| crystal | theory | remark | work of separation [J/m²] |
|---|---|---|---|
| Nb(110) on top of Zr-terminated ZrB$_2$(0001) (aluminium diboride type) | ML-r2SCAN+rVV10 | this method failed a lab check | 4.26 |